| formula | space group | method | optical refractive index |
|---|---|---|---|
| rhombohedral Nb4V2Te6W3Se12 | R3m, #160 | ML-HSE06 hybrid DFT | 3.61 |